Surrogate-model predictions

interface between K (110) and Sc-terminated aluminium diboride-structured ScB2 (11−21) by surrogate r²SCAN+rVV10 (remark: this method has passed no lab check, and failed one on pairs that react) -> work of separation W_sep 0.57 J m⁻²
orthorhombic BaSiN2 (010) with a cubic GaN (110) overlayer by surrogate r²SCAN+rVV10 -> work of separation W_sep 0.82 J m⁻²
body-centered cubic Li (100) with a MgCu2-type HfMo2 (110) overlayer by surrogate r²SCAN+rVV10 -> work of separation W_sep 2.12 J m⁻²
interface between Ag (111) and zircon-structured YPO4 (100) by surrogate r²SCAN+rVV10 (remark: this method failed a lab check: a work of adhesion's change between two substrates) -> work of separation W_sep 0.66 J m⁻²
cubic PtAl (111) with an orthorhombic ZrPtGe (001) overlayer by surrogate r²SCAN+rVV10 -> work of separation W_sep 3.77 J m⁻²
tetragonal AgAlSe2 (101) with a hexagonal Zr3Al3C5 (0001) overlayer by surrogate r²SCAN+rVV10 (remark: this method failed a lab check: work of separation) -> work of separation W_sep 1.33 J m⁻²
interface between Pb (001) and rutile-structured SnO2 (110) by surrogate r²SCAN+rVV10 (remark: this method failed a lab check: a work of adhesion's change between two substrates) -> work of separation W_sep 0.98 J m⁻²
tetragonal TiAl3 (112) with a cubic ThN (100) overlayer by surrogate r²SCAN+rVV10 -> work of separation W_sep 2.27 J m⁻²
mullite-type Bi2Al4O9 (010) with a face-centered cubic Pd (100) overlayer by surrogate r²SCAN+rVV10 (remark: this method failed a lab check: work of separation) -> work of separation W_sep 0.61 J m⁻²
tetragonal CuInS2 (110) with a cubic CoSi2 (110) overlayer by surrogate r²SCAN+rVV10 (remark: this method failed a lab check: work of separation) -> work of separation W_sep 1.7 J m⁻²
P212121 As2O5(100) on Fm-3m PbS(100) by surrogate r²SCAN+rVV10 -> work of separation W_sep 1.28 J m⁻²
monoclinic TiS3 (001) with a rhombohedral PdCoO2 (01-15) overlayer by surrogate r²SCAN+rVV10 (remark: this method failed a lab check: work of separation) -> work of separation W_sep 1.21 J m⁻²
cubic CoAl2O4 (100) with a tetragonal Zr3Te (100) overlayer by surrogate r²SCAN+rVV10 (remark: this method failed a lab check: work of separation) -> work of separation W_sep 2.99 J m⁻²
interface between CuAu (101) and HfO2 (100) (polar orthorhombic hafnia type) by surrogate r²SCAN+rVV10 (remark: this method failed a lab check: a work of adhesion's change between two substrates) -> work of separation W_sep 0.9 J m⁻²
α-SeO2 (100) with a rhombohedral NaNO3 (10-14) overlayer by surrogate r²SCAN+rVV10 -> work of separation W_sep 0.31 J m⁻²
orthorhombic LaScO3 (001) with a double perovskite Ca3WO6 (10-1) overlayer by surrogate r²SCAN+rVV10 -> work of separation W_sep 2.78 J m⁻²